1. triclinic NiLi2SnSeS3 in #1, at a temperature of 300 K: ML-r2SCAN+rVV10 isochoric heat capacity Cv 1.79 MJ/(m³ K)